Estimates for ideal, clean interfaces

| Formula | Method | Remark | Work of separation [J/m²] |
|---|---|---|---|
| tetragonal molybdenum dioxide (101) on an orthorhombic Ta5B6(010) substrate | estimated r²SCAN+rVV10 | - | 3 |
| orthorhombic YGe3(001) on a cubic MgAu(111) substrate | estimated r²SCAN+rVV10 | - | 1.8 |
| cubic beryllium selenide (100) on a hexagonal aluminum nitride (11-20) substrate | estimated r²SCAN+rVV10 | - | 2.1 |
| α-W(100) on a NaCl-type lanthanum bismuthide (100) substrate | estimated r²SCAN+rVV10 | - | 2.3 |
| cubic strontium oxide (100) on a rhombohedral barium hexafluorostannate (10-10) substrate | estimated r²SCAN+rVV10 | - | 0.5 |
| P6/mmm NbB2(11-20) on I4/mcm KInTe2(110) | estimated r²SCAN+rVV10 | this method failed a lab check: work of separation | 1.3 |
| perovskite gadolinium orthogallate (100) on a cubic silicon(110) substrate | estimated r²SCAN+rVV10 | - | 2 |
| WC-type molybdenum phosphide (10-10) on an orthorhombic SrNbO3(010) substrate | estimated r²SCAN+rVV10 | - | 2.1 |
| film of titanium aluminide (101) on tungsten disilicide (101) | estimated r²SCAN+rVV10 | this method has passed no lab check, and failed one on pairs that react | 3.4 |
| Fd-3m ZrW2(110) on I-42d CuAlS2(110) | estimated r²SCAN+rVV10 | this method failed a lab check: work of separation | 2.8 |
| R-3m Ba3P2O8(0001) on Pnma NdBO3(011) | estimated r²SCAN+rVV10 | - | 1.2 |
| cubic titanium nitride (100) on a cubic potassium hexachlorostannate (100) substrate | estimated r²SCAN+rVV10 | this method failed a lab check: work of separation | 0.3 |
| antifluorite dirhodium phosphide (111) on a trigonal lanthanum oxide (0001) substrate | estimated r²SCAN+rVV10 | this method failed a lab check: work of separation | 1.4 |
| Fm-3m Pd(111) on I4/mmm TaNi2(110) | estimated r²SCAN+rVV10 | - | 4.9 |
| WC-type molybdenum phosphide (10-10) on a tetragonal Si3Ge(112) [diamond structure (110)] substrate | estimated r²SCAN+rVV10 | this method failed a lab check: work of separation | 2.1 |
| I4/mmm WSi2(001) on P3121 IrGe4(10-11) | estimated r²SCAN+rVV10 | - | 2.8 |
| film of titanium(0001) on strontium molybdate(IV) (110) | estimated r²SCAN+rVV10 | this method has passed no lab check, and failed one on pairs that react | 3.7 |
| P4/nmm InBi(001) on Pm-3m YB6(111) | estimated r²SCAN+rVV10 | - | 0.6 |
| cubic ceria(111) on a trigonal magnesium bromide (0001) substrate | estimated r²SCAN+rVV10 | - | 0.3 |
| film of gold(111) on lanthanum scandate (010) | estimated r²SCAN+rVV10 | this method failed a lab check: a work of adhesion's change between two substrates | 1.1 |
| B2 ErMg(110) on a cubic cesium tellurium chloride (110) substrate | estimated r²SCAN+rVV10 | this method failed a lab check: work of separation | 2.5 |
| Fm-3m PtSn2(111) on F-43m ZnSe(111)B | estimated r²SCAN+rVV10 | this method failed a lab check: work of separation | 0.9 |
| ZrSi2-type hafnium digermanide (001) on a hexagonal SrCuAs(10-10) substrate | estimated r²SCAN+rVV10 | this method failed a lab check: work of separation | 1.3 |
| C2/m Ni3Sn4(001) on I-4m2 KGa3(112) | estimated r²SCAN+rVV10 | this method failed a lab check: work of separation | 1.5 |